Estimated by a model fitted to DFT

tetragonal NbRu(110) grown on cubic perovskite RbCaF3(100) by ML-estimated r²SCAN+rVV10 (remark: this method failed a lab check: work of separation) => ideal work of separation (W_sep) 1.18 J m-2
hexagonal CaAgAs(10-10) grown on hexagonal Li3As(0001) by ML-estimated r²SCAN+rVV10 => ideal work of separation (W_sep) 1.25 J m-2
tetragonal TaO2(101) grown on face-centered cubic Al(111) by ML-estimated r²SCAN+rVV10 => ideal work of separation (W_sep) 1.95 J m-2
Cmcm YGe(010) on Fm-3m Co2MnAl(110) by ML-estimated r²SCAN+rVV10 => ideal work of separation (W_sep) 2.9 J m-2
Fm-3m BaSe(100) on F-43m BAs(100) by ML-estimated r²SCAN+rVV10 => ideal work of separation (W_sep) 0.92 J m-2
cubic ZnS(111)A grown on rhombohedral TlSbTe2(0001) by ML-estimated r²SCAN+rVV10 => ideal work of separation (W_sep) 0.28 J m-2
tetragonal TiAl3(112) grown on inverse perovskite K3AuO(100) by ML-estimated r²SCAN+rVV10 (remark: this method failed a lab check: work of separation) => ideal work of separation (W_sep) 0.93 J m-2
cubic CdSe(100) grown on B1 MgO(100) by ML-estimated r²SCAN+rVV10 => ideal work of separation (W_sep) 0.6 J m-2
hexagonal Re(10-10) grown on trigonal GaPO4(10-12) by ML-estimated r²SCAN+rVV10 (remark: this method failed a lab check: work of separation) => ideal work of separation (W_sep) 1.91 J m-2
Pm-3m YbIn(111) on P-3m1 Ni2In3(10-10) by ML-estimated r²SCAN+rVV10 => ideal work of separation (W_sep) 2.46 J m-2
β-Mn-type Mo3Al2C(100) grown on tetragonal NbP(001) by ML-estimated r²SCAN+rVV10 => ideal work of separation (W_sep) 4.51 J m-2
hexagonal SrAg5(0001) grown on cubic ScAl3(100) by ML-estimated r²SCAN+rVV10 => ideal work of separation (W_sep) 2.25 J m-2
Fm-3m Co2MnGa(110) on P-3m1 PtTe2(0001) by ML-estimated r²SCAN+rVV10 => ideal work of separation (W_sep) 1.54 J m-2
body-centered cubic Mo(110) grown on hexagonal MnBi(10-10) by ML-estimated r²SCAN+rVV10 => ideal work of separation (W_sep) 2.57 J m-2
P63/m Nb3S4(11-20) on R-3m YOF(0001) by ML-estimated r²SCAN+rVV10 (remark: this method failed a lab check: work of separation) => ideal work of separation (W_sep) 0.46 J m-2
Cu(001) deposited on CoSi2(110) (fluorite type) by ML-estimated r²SCAN+rVV10 (remark: this method has passed no lab check, and failed one on pairs that react) => separation work 3.26 J m-2
delafossite PtCoO2(11-20) grown on hexagonal Zr(0001) by ML-estimated r²SCAN+rVV10 => ideal work of separation (W_sep) 4.87 J m-2
tetragonal MoSi2(101) grown on α-Ga(100) by ML-estimated r²SCAN+rVV10 => ideal work of separation (W_sep) 2.06 J m-2
hexagonal Tc(0001) grown on orthorhombic Ni2Si(100) by ML-estimated r²SCAN+rVV10 => ideal work of separation (W_sep) 4.35 J m-2
face-centered cubic Au(110) grown on rutile-type RuO2(101) by ML-estimated r²SCAN+rVV10 => ideal work of separation (W_sep) 1.13 J m-2
Pb(001) deposited on YB-terminated YB2(11−21) (aluminium diboride type) by ML-estimated r²SCAN+rVV10 (remark: this method has passed no lab check, and failed one on pairs that react) => separation work 1.3 J m-2
monoclinic Ni3Sn4(001) grown on hexagonal WC(10-10) by ML-estimated r²SCAN+rVV10 => ideal work of separation (W_sep) 2.96 J m-2
tetragonal Co2B(211) grown on hexagonal ScB2(11-20) by ML-estimated r²SCAN+rVV10 => ideal work of separation (W_sep) 4.08 J m-2
cubic SrHg(100) grown on tetragonal Ta2Si(211) by ML-estimated r²SCAN+rVV10 => ideal work of separation (W_sep) 2.15 J m-2